Estimates for ideal, clean interfaces

* cubic KBr(100) grown on cubic CsF(100): surrogate r2SCAN+rVV10 ideal work of separation 0.2 J m⁻²
* cubic VTc(110) grown on orthorhombic ZrGe2(001): surrogate r2SCAN+rVV10 ideal work of separation 3.4 J m⁻²
* C2/m TaAs2(20-1) on P63/mmc Ti3AlC2(0001): surrogate r2SCAN+rVV10 ideal work of separation 4 J m⁻²
* Fm-3m Pd(110) on Ia-3 Pr2O3(110): surrogate r2SCAN+rVV10 (remark: this method failed a lab check: work of separation) ideal work of separation 2 J m⁻²
* tetragonal Ti5Si4(001) grown on cubic SrMg(100): surrogate r2SCAN+rVV10 ideal work of separation 2.2 J m⁻²
* cubic LaH2(110) grown on hexagonal AgCoO2(10-10): surrogate r2SCAN+rVV10 (remark: this method failed a lab check: work of separation) ideal work of separation 1.9 J m⁻²
* cubic TbAs(100) grown on tetragonal MnPt(101): surrogate r2SCAN+rVV10 ideal work of separation 2.2 J m⁻²
* rock salt-type HfN(110)/Al(111) interface: surrogate r2SCAN+rVV10 (remark: this method has passed no lab check, and failed one on pairs that react) ideal work of separation 3.2 J m⁻²
* orthorhombic ZrGe(010) grown on tetragonal WO3(001): surrogate r2SCAN+rVV10 (remark: this method failed a lab check: work of separation) ideal work of separation 1.9 J m⁻²
* orthorhombic V3B4(112) grown on W(110) (Im-3m): surrogate r2SCAN+rVV10 ideal work of separation 5.8 J m⁻²
* hexagonal NbSi2(10-11) grown on trigonal PtTe2(0001): surrogate r2SCAN+rVV10 ideal work of separation 1.2 J m⁻²
* cubic BaMoO3(110) grown on hexagonal AgAlO2(10-10): surrogate r2SCAN+rVV10 (remark: this method failed a lab check: work of separation) ideal work of separation 0.9 J m⁻²
* hexagonal Ti2AlC(0001) grown on tetragonal CoSn2(110): surrogate r2SCAN+rVV10 ideal work of separation 3.5 J m⁻²
* Fd-3m LaPt2(110) on R-3m Sr3V2O8(01-12): surrogate r2SCAN+rVV10 (remark: this method failed a lab check: work of separation) ideal work of separation 1.5 J m⁻²
* α-MoB-type WB(110)/Pb(111) interface: surrogate r2SCAN+rVV10 (remark: this method has passed no lab check, and failed one on pairs that react) ideal work of separation 1.5 J m⁻²
* Pnma Co2Si(100) on Pbam Pb3O4(100): surrogate r2SCAN+rVV10 (remark: this method failed a lab check: work of separation) ideal work of separation 2.1 J m⁻²
* trigonal SrMg2Sb2(10-11) grown on tetragonal TeO2(101): surrogate r2SCAN+rVV10 ideal work of separation 0.9 J m⁻²
* cubic YH2(111) grown on hexagonal CuS(0001): surrogate r2SCAN+rVV10 ideal work of separation 3.3 J m⁻²
* BN(110) (zinc blende type)/AgMg(110) interface: surrogate r2SCAN+rVV10 (remark: this method failed its lab check) ideal work of separation 1 J m⁻²
* N-terminated δ-MoN-type MoN(11−20)/RuAl(110) interface: surrogate r2SCAN+rVV10 (remark: this method has passed no lab check, and failed one on pairs that react) ideal work of separation 2.6 J m⁻²
* orthorhombic Cu3Al(021) grown on cubic Au(111): surrogate r2SCAN+rVV10 ideal work of separation 2.8 J m⁻²
* rhombohedral NaInSe2(10-14) grown on triclinic Nb2Se9(001): surrogate r2SCAN+rVV10 ideal work of separation 0.2 J m⁻²
* tetragonal Ba3TiS5(001) grown on cubic IrP3(100): surrogate r2SCAN+rVV10 ideal work of separation 1.2 J m⁻²
* orthorhombic ScGe(010) grown on monoclinic AlNbO4(001): surrogate r2SCAN+rVV10 (remark: this method failed a lab check: work of separation) ideal work of separation 1 J m⁻²
* hexagonal GaN(11-20) grown on tetragonal CaGeN2(001): surrogate r2SCAN+rVV10 ideal work of separation 3.1 J m⁻²
* Im-3m Ta(111) on Pnma Cr3C2(001): surrogate r2SCAN+rVV10 ideal work of separation 4.7 J m⁻²
* hexagonal ThIr5(0001) grown on orthorhombic CrB4(001): surrogate r2SCAN+rVV10 ideal work of separation 5.5 J m⁻²
* cubic SrPd2(111) grown on hexagonal TaGe2(0001): surrogate r2SCAN+rVV10 ideal work of separation 2.2 J m⁻²
* trigonal Ti3O(0001) grown on hexagonal TaB2(10-11): surrogate r2SCAN+rVV10 ideal work of separation 4.4 J m⁻²
* P63/mmc Ta2GaC(0001) on Pm-3m YbIn(111): surrogate r2SCAN+rVV10 ideal work of separation 3.1 J m⁻²
* orthorhombic CaAg(010) grown on cubic LaN(100): surrogate r2SCAN+rVV10 (remark: this method failed a lab check: work of separation) ideal work of separation 0.8 J m⁻²
* hexagonal Ta5N6(0001) grown on cubic YZn(110): surrogate r2SCAN+rVV10 ideal work of separation 2.4 J m⁻²